Machine-learning estimates, not calculations

HfZrO4 (Pc), Cu migration by the interstitial mechanism, ordered ferroelectric, charge 0 / ML-estimated HSE / migration barrier: 1.22 eV
fluorite-type CaF2, V_Ca-mediated Sc_Ca diffusion, q = -1 / estimated r²SCAN / migration barrier: 2.43 eV
rutile TiO2, interstitial tantalum diffusion, q = +3 / ML-r²SCAN / migration barrier: 1.73 eV
cubic Y2O3 (Ia-3), interstitial Na next to interstitial Na / ML-predicted HSE (remark: shallow levels aren't counted) / transition level ε(+2/0) measured from the VBM: 5.09 eV